Sr3Rh [P4/mmm]; ML-r²SCAN; interband ε$_2$ at 2 eV 9.7
tetragonal Ba$_2$CaIn$_6$SnIr [I4mm, no. 107]; ML-r²SCAN; interband ε$_2$ at 0.5 eV 51